Properties predicted by machine learning (not calculations)

At the ML-r²SCAN level, the monoclinic Er<sub>3</sub>In<sub>3</sub>Rh (113) surface (C2/m) shows a workfunction of 3.85 eV.
According to ML-r²SCAN, the orthorhombic CoSiTm (001) surface (Pnma) has a workfunction of 2.62 eV.
According to ML-r²SCAN, the orthorhombic RhSn<sub>2</sub>Tb (100) surface (Cmcm) has a workfunction of 4.18 eV.
According to ML-r²SCAN, the orthorhombic AlGaMo (010) surface (Cmcm) has a workfunction of 4.31 eV.